According to ML-HSE06 + spin-orbit coupling, AlAs₀.₃₇₅P₀.₆₂₅/AlAs₀.₀₆₂₅P₀.₉₃₇₅ on GaAs(001) (remark: this method failed a lab check) has a conduction band offset Ec(AlAs₀.₀₆₂₅P₀.₉₃₇₅) − Ec(AlAs₀.₃₇₅P₀.₆₂₅) of -0.13 eV.
According to ML-HSE06 + spin-orbit coupling, In₀.₅Ga₀.₅As/Zn₀.₄₃₇₅Cd₀.₅₆₂₅S₀.₃₁₂₅Te₀.₆₈₇₅ on InP(001) (remark: this method failed a lab check) has a conduction band offset Ec(Zn₀.₄₃₇₅Cd₀.₅₆₂₅S₀.₃₁₂₅Te₀.₆₈₇₅) − Ec(In₀.₅Ga₀.₅As) of 0.56 eV.
At the ML-HSE06 + spin-orbit coupling level, In₀.₆₂₅Ga₀.₃₇₅As₀.₂₅P₀.₇₅/Al₀.₈₇₅Ga₀.₁₂₅As₀.₆₂₅Sb₀.₃₇₅ on In₀.₅Al₀.₅As(001) (remark: this method failed a lab check) shows a conduction band offset Ec(Al₀.₈₇₅Ga₀.₁₂₅As₀.₆₂₅Sb₀.₃₇₅) − Ec(In₀.₆₂₅Ga₀.₃₇₅As₀.₂₅P₀.₇₅) of 0.58 eV.
At the ML-HSE06 + spin-orbit coupling level, Al₀.₈₇₅Ga₀.₁₂₅As₀.₆₂₅P₀.₃₇₅/In₀.₀₆₂₅Al₀.₉₃₇₅As on GaSb(001) (remark: this method failed a lab check) shows a conduction band offset Ec(In₀.₀₆₂₅Al₀.₉₃₇₅As) − Ec(Al₀.₈₇₅Ga₀.₁₂₅As₀.₆₂₅P₀.₃₇₅) of 0.18 eV.